* Ho9Er3Zn4Hg16 in Im-3m: ML-DFT (r2SCAN) electrical resistivity at 300 K 60 micro-ohm cm
* amorphous Si26Ge16Te58: ML-r2SCAN with HSE06's shift (remark: a learned potential made the glass; this method failed a lab check) estimated optical band gap Eg from the Tauc plot 0.9 eV
* PdCoO2 (0001) deposited on hexagonal CdS (0001)A: ML-r2SCAN+rVV10 with HSE06 band edges (remark: this method failed a lab check) φBn 0.3 eV
* Al2SnO4 in Cm, O vacancy: ML-hybrid DFT (HSE06) (remark: further charges may be stable) charge-state transition level (+/0) referenced to the VBM 1.8 eV
* InBe gate on SiO2: ML-DFT (r2SCAN) (remark: a learned potential made the glass; this method failed a lab check) effective work function 4.0 eV
* Ca2Zn2Ti3GeO12 in P21/c: ML-r2SCANh (remark: without LO-TO splitting) highest optical phonon frequency at Γ 842 cm^-1
* YAlCO in P63mc: ML-DFT (r2SCAN) estimated bandgap energy 1.8 eV
* YMgMn2 in Amm2, Mn_i migration, path: the easiest: ML-r2SCAN on a learned potential's paths migration barrier 0.5 eV